Estimated by a model fitted to DFT

crystal & method & remark & work of separation [J/m²] \\
\hline
BaCO₃ (001) [Pnma] on top of BeSe (110) [F-43m] & ML-estimated r²SCAN+rVV10 & - & 0.34 \\
NbRu (111) [P4/mmm] on top of SiTe₂ (10-10) [P-3m1] & ML-estimated r²SCAN+rVV10 & - & 3.04 \\
BaMoO₃ (100) [Pm-3m] on top of NiMnSb (100) [F-43m] & ML-estimated r²SCAN+rVV10 & - & 2.9 \\
Hf (0001) [P6₃/mmc] on top of La₂Pd₂O₅ (100) [P4₂/m] & ML-estimated r²SCAN+rVV10 & this method failed a lab check: work of separation & 4.7 \\